Surrogate-model predictions

- ferroelectric orthorhombic HfO2, rhenium substitutional on hafnium next to a titanium substitutional on hafnium: ML-estimated HSE pair binding energy for Re(Hf)^{+} + Ti(Hf)^{0} -> (Re(Hf)-Ti(Hf))^{+} (positive means attraction) 0.12 eV
- HfZrO4 (Pc), silicon substitutional on oxygen next to a strontium substitutional on hafnium, modeled as an ordered alloy: ML-predicted HSE (remark: shallow levels aren't counted) (2-/3-) defect level above the top of the valence band 4 eV
- alpha-Al2O3, barium substitutional on aluminum next to a nitrogen substitutional on oxygen: surrogate HSE (remark: shallow levels aren't counted) (4+/3+) defect level above the top of the valence band 0.51 eV
- A-type La2O3, nitrogen substitutional on oxygen next to a tungsten substitutional on lanthanum: estimated HSE (remark: shallow levels aren't counted) (5+/2+) defect level above the top of the valence band 1.55 eV
- bulk 2H-WSe2 (P63/mmc), interstitial vanadium diffusion, q = 0: ML-predicted r²SCAN migration barrier 1.37 eV
- monoclinic ZrO2 (P21/c), Y on Zr's site next to Zn on Zr's site: ML-predicted HSE (remark: shallow levels aren't counted) (+/0) defect level above the top of the valence band 0.47 eV
- rutile GeO2 (P42/mnm), silicon substitutional on oxygen next to the nickel interstitial: ML-HSE (remark: shallow levels aren't counted) acceptor ionization energy (0/-) 3.43 eV
- 4H-SiC (P63mc), V(C)-mediated Sn(C) diffusion, q = -1: ML-estimated HSE migration barrier 5.04 eV
- GaAs, phosphorus substitutional on gallium next to a gallium vacancy: ML-estimated HSE pair binding energy for P(Ga)^{2+} + V(Ga)^{-} -> (P(Ga)-V(Ga))^{+} (positive means attraction) 0.99 eV
- ZnO, silver substitutional on zinc next to a copper substitutional on zinc: estimated HSE pair binding energy for Ag(Zn)^{-} + Cu(Zn)^{0} -> (Ag(Zn)-Cu(Zn))^{-} (positive means attraction) 0.19 eV
- zircon (ZrSiO4), gallium substitutional on silicon next to a lutetium substitutional on silicon: ML-HSE pair binding energy for neutral pair from neutral constituents (positive means attraction) 0.49 eV
- cubic BAs (F-43m), N on As's site next to interstitial Co: ML-HSE pair binding energy for neutral pair from neutral constituents (positive means attraction) 1.04 eV